Machine-learning estimates, not calculations

At the ML-predicted r²SCAN+rVV10 level, Fm-3m LaS(100) on P4/mmm CuAu(110) shows a W_sep of 1.91 J/m2.
At the ML-predicted r²SCAN+rVV10 level, TaNi2(001) covered by ZrAl3(001) shows a W_sep of 4.37 J/m2.
According to ML-predicted r²SCAN+rVV10, V6Si5(010) covered by TbHg(100) has a W_sep of 3.37 J/m2.
According to ML-predicted r²SCAN+rVV10, P6/mmm CoSn(10-10) on P63/mmc Lu(10-10) has a W_sep of 3.43 J/m2.
According to ML-predicted r²SCAN+rVV10, Ho2O2Se(01-11) covered by PdGe(011) (remark: this method failed a lab check: work of separation) has a W_sep of 0.92 J/m2.
According to ML-predicted r²SCAN+rVV10, F-43m GaN(110) on P-4m2 InGaSb2(100) [zincblende (110)] has a W_sep of 1.11 J/m2.
At the ML-predicted r²SCAN+rVV10 level, Ru(10-10) covered by HoHg(111) shows a W_sep of 3.89 J/m2.
At the ML-predicted r²SCAN+rVV10 level, ZrCoBi(110) covered by Y5Si3(10-10) (remark: this method failed a lab check: work of separation) shows a W_sep of 2.44 J/m2.